compound  symmetry  case  functional  E_surf [J m-2]
La₂As₃  Immm, no. 71  (130) slab  ML-r²SCAN+rVV10  0.81